{"compound": "Sc(0001)/TaN-ended ε-Fe2N-type Ta2N(10−11) interface", "method": "ML-r2SCAN+rVV10", "remark": "this method failed a lab check", "work of separation W_sep [J m-2]": 3.6}
{"compound": "C6H9GdO9", "space_group": "P21", "method": "ML-HSE", "estimated electronic band gap [eV]": 6.4}
{"compound": "rubidium tellurite (Rb2TeO3)", "space_group": "C2/m, monoclinic", "method": "ML-r²SCAN", "remark": "without LO-TO splitting", "maximum zone-center phonon frequency (no LO-TO splitting) [cm^-1]": 764}
{"compound": "Co1 S2 Tl2", "space_group": "Ibam, orthorhombic", "system": "at 300 K", "method": "ML-r²SCAN", "lattice contribution to thermal conductivity in the isotopically pure limit [W/m·K]": 0.6}
{"compound": "Co1 Si1 Ta1", "space_group": "Pnma, orthorhombic", "method": "ML-r²SCAN", "ħω_p (r²SCAN) [eV]": 1.5}
{"compound": "Al1 Fe3 Tb2", "space_group": "R-3m, rhombohedral", "method": "ML-r²SCAN", "remark": "4f levels left out", "estimated electronic band gap [eV]": 0.0}
{"compound": "Ba1 Ni3 Rh2 Se7", "space_group": "P21/c, monoclinic", "method": "ML-r²SCAN", "estimated electronic band gap [eV]": 0.1}
{"compound": "SrO", "space_group": "Fm-3m", "system": "Y on Sr's site", "method": "ML-DD-RSH-CAM", "remark": "further charges may be stable", "(+1/0) CTL above the VBM [eV]": 6.3}
{"compound": "a-P0.6Bi0.4O2.1", "method": "ML-r2SCAN+rVV10", "remark": "a learned potential made the glass", "energy of formation from the elements [eV atom⁻¹]": -2.0}
{"compound": "C2 Pr1 Ta1", "space_group": "R-3m, rhombohedral", "system": "(10-14) slab", "method": "ML-r²SCAN", "F adsorption energy (r2SCAN) [eV]": -1.4}
{"compound": "K2Mg(CO3)2·4H2O", "space_group": "P21/c, monoclinic", "system": "(100) slab, from the bulk band edges", "method": "ML-r2SCAN+rVV10", "ionization potential (IP) [eV]": 5.8}
{"compound": "La2Pt3GaSn4", "space_group": "P-4m2", "method": "ML-GGA-PBEsol", "bulk modulus [GPa]": 107}
{"compound": "Li6BeO4", "space_group": "C2/c", "system": "(110) surface", "method": "ML-r²SCAN", "ionization potential (IP) [eV]": 4.2}
{"compound": "amorphous C oxynitride with 20% N", "method": "ML-r2SCAN+rVV10", "remark": "a learned potential made the glass", "E-modulus [GPa]": 47}
{"compound": "amorphous silicon magnesium oxynitride (Mg/(Si+Mg) = 0.12, N/(N+O) = 0.28)", "method": "an ML model of a learned potential", "density (d) [g/cc]": 2.6}
{"compound": "ZnGaSiSb3", "space_group": "Pm", "method": "ML-HSE", "formation energy [eV atom⁻¹]": -0.1}
{"compound": "H28C35N8O5", "space_group": "P-1, triclinic", "system": "(101) slab, from the bulk band edges", "method": "ML-r²SCAN", "ionization potential (IP) [eV]": 5.5}
{"compound": "Ga1 Mg5 Sn6", "space_group": "Cmmm, orthorhombic", "method": "ML-GGA-PBEsol", "estimated electronic band gap [eV]": 0.0}
{"compound": "Cd1 F6 Pd1", "space_group": "R-3, rhombohedral", "method": "ML-r²SCAN", "electron band mass [m_0]": 4}
{"compound": "amorphous Ga49Ge36Si15 oxide", "method": "ML-r2SCAN+rVV10", "remark": "a learned potential made the glass", "E-modulus [GPa]": 75}
{"compound": "single-layer MoSe2/TaC(100)", "method": "ML-r2SCAN+rVV10", "ideal work of separation (unrelaxed) [J m-2]": 0.7}
{"compound": "SbBa gate on a-HfO2", "method": "ML-r²SCAN", "remark": "a learned potential made the glass; this method failed a lab check", "effective work function [eV]": 3.5}
{"compound": "N3 Ti2 Zr2", "space_group": "C2/m, monoclinic", "system": "(31-1) slab", "method": "an ML model of the study of adsorption in HSE06+D4 (starting from r2SCAN's structures)", "OH adsorption energy (HSE06+D4) [eV]": -2.0}
{"compound": "Ag2 Cu5 Si2", "space_group": "Cmce, orthorhombic", "system": "(100) slab", "method": "ML-r²SCAN", "surface energy σ [J m-2]": 1.1}